According to ML-r2SCAN, ZrIr2 on Ge(001) has an interfacial energy of 0.7 J m-2.
According to ML-r2SCAN, Co3B2Au (P4/mmm) has an elastic shear modulus of 93 GPa.
According to ML-HSE06, the (101) facet of CsAg2VO4 (cesium silver vanadium oxide) (I-42d) (from the bulk band edges) has an ionization potential of 5.1 eV.
At the ML-r²SCAN, quasi-harmonic to first order level, intermetallic Y4Ir2Pd (I4/mmm) shows a mean linear thermal expansion coefficient at 300 K from r2SCAN of 9 ppm/K.